Estimates, from a fitted model

compound | ML-estimated average volume per atom [Å³]
ThReO<sub>4</sub> 12.86
ThIn2 (space group P6/mmm) 27.0
Np0.6Se0.4Cl4 29.2
K<sub>2</sub>Ca<sub>4</sub>UGe<sub>4</sub>O<sub>16</sub> 15.04
YbThSn<sub>3</sub> 27.1
URu10Bi4 (space group Pnma) 17.10
NpH<sub>2</sub>C<sub>2</sub>O<sub>3</sub>F<sub>4</sub> 12.53
ErPu<sub>5</sub>Co<sub>3</sub>Si<sub>5</sub> 19.09
UNa<sub>2</sub>Ti<sub>2</sub>W<sub>2</sub>O<sub>14</sub> 13.09
ThGeAu 22.6
Li<sub>2</sub>UAs<sub>2</sub>O<sub>9</sub> (space group Pmmn) 13.68
TlPaOBr<sub>4</sub> 31.2
Th<sub>3</sub>Sn<sub>3</sub>Au<sub>7</sub> 22.1
Ba<sub>2</sub>UAsO<sub>6</sub> 16.52
Br<sub>4</sub>Cs<sub>2</sub>Po 41.9
NaUH<sub>3</sub>SeO<sub>8</sub> 12.73